the Sb (0001)/single-layer BiOCl junction was studied in ML-r²SCAN+rVV10, where its energy per unit area to separate the interface into unrelaxed slabs equals 0.24 J/m^2.

Within ML-r²SCAN+rVV10, the IrO2 (110)/single-layer MoSi2N4 junction is found to have an energy per unit area to separate the interface into unrelaxed slabs of 0.51 J/m^2.

Within ML-r²SCAN+rVV10, monolayer WS2 on Tl(0001) is found to have an energy per unit area to separate the interface into unrelaxed slabs of 0.44 J/m^2.

the Ta (111)/single-layer h-BN junction was studied in ML-r²SCAN+rVV10, where its energy per unit area to separate the interface into unrelaxed slabs equals 0.54 J/m^2.

the Zn (10-10)/single-layer WSSe (Se side down) junction was studied in ML-r²SCAN+rVV10, where its energy per unit area to separate the interface into unrelaxed slabs equals 0.40 J/m^2.

Within ML-r²SCAN+rVV10, monolayer GaS on Tl(10-10) is found to have an energy per unit area to separate the interface into unrelaxed slabs of 0.29 J/m^2.

monolayer GaS on Hf(0001) was studied in ML-r²SCAN+rVV10, where its energy per unit area to separate the interface into unrelaxed slabs equals 5.47 J/m^2.

monolayer BiOBr on Cr(110) was studied in ML-r²SCAN+rVV10, where its energy per unit area to separate the interface into unrelaxed slabs equals 0.90 J/m^2.

Within ML-r²SCAN+rVV10, the NiSi2 (110)/single-layer WS2 junction is found to have an energy per unit area to separate the interface into unrelaxed slabs of 0.36 J/m^2.

Within ML-r²SCAN+rVV10, the CoSi2 (110)/single-layer WSSe (Se side down) junction is found to have an energy per unit area to separate the interface into unrelaxed slabs of 0.45 J/m^2.

Within ML-r²SCAN+rVV10, the Zn (0001)/single-layer WSe2 junction is found to have an energy per unit area to separate the interface into unrelaxed slabs of 0.43 J/m^2.

Within ML-r²SCAN+rVV10, the Bi (01-12)/single-layer HfSe2 junction is found to have an energy per unit area to separate the interface into unrelaxed slabs of 0.34 J/m^2.